Machine-learning estimates, not calculations

YCuO2(10-10) [P63/mmc] deposited on BAs(111)B [F-43m] / estimated r2SCAN+rVV10 / ideal work of separation 0.89 J/m^2
Au(100) [Fm-3m] deposited on NiSb(0001) [P63/mmc] / estimated r2SCAN+rVV10 / ideal work of separation 2.8 J/m^2